Neural-network predictions for materials that may not exist.

[ML-r2SCAN+U and HSE06] FeLaO8P2 (P-3): optical dielectric constant = 3.40
[ML-r2SCAN] a-SiO2/a-HfO2 heterostructure with a ternary oxide interlayer of 50 cation% Hg and 50 cation% Ti (remark: a learned potential made the glass; this method failed a lab check; the HfO2 is largely crystalline): change in threshold voltage = -0.571 V
[ML-r2SCAN+rVV10] orthorhombic chromium monoboride (111) deposited on hexagonal aluminum nitride (0001)A, coincidence cell 2 (remark: this method failed a lab check): work of separation W_sep = 3.27 J/m2
[ML-r2SCAN] GeSe2Y3 (Immm) (remark: without LO-TO splitting): maximum zone-center phonon frequency (no LO-TO splitting) = 211 cm⁻¹
[ML-HSE06] Be5N4Zn (Pmmn), oxygen substitutional on nitrogen (O_N) (remark: further charges may be stable): (+/0) donor level above the valence band = 3.64 eV
[ML-r2SCAN] CaInMgSn (P4mm): ħω_p = 5.74 eV
[ML-r2SCAN] FePdW2 (P4/nmm): ħω_p = 4.03 eV
[ML-r2SCAN] SSe3Zn4 (210) (P-43m): surface energy per unit area = 0.69 J/m2
[ML-HSE06 with spin–orbit coupling] In0.125Al0.875As0.25Sb0.75/AlSb on GaP(001) (remark: this method failed a lab check): VBO (first layer − the second layer) = -0.07 eV
[ML-HSE06] In2OS3Zn (P1): optical dielectric constant = 5.18
[ML-r2SCAN+rVV10 with HSE06 band edges] cubic potassium fluoride (100) contacted by tetragonal tin(100), coincidence cell 2 (remark: this method failed a lab check): n-type Schottky barrier = 3.77 eV
[ML-r2SCAN+rVV10] H9C8Br2N2O2 (P-3m1): CBM effective mass = 4.7 m₀
[ML-r2SCAN+rVV10] amorphous Y68Al32 oxide (remark: a learned potential made the glass): mass density ρm = 4.61 g/cc
[ML-r2SCAN] Y2InGa3O9 (P63cm), temperature: 300: isotropic average of the lattice thermal conductivity tensor at 300 K without isotopic disorder (phonon Boltzmann equation, r2SCAN meta-GGA) = 11.5 W/(m K)
[ML-r2SCAN+rVV10] cubic potassium manganese fluoride (110) deposited on hexagonal silicon nitride (10-10) (remark: this method failed a lab check): work of separation W_sep = 1.95 J/m2
[ML-r2SCAN] amorphous Ge22Sn13K65 (remark: a learned potential made the glass): static relative permittivity εr = 14.8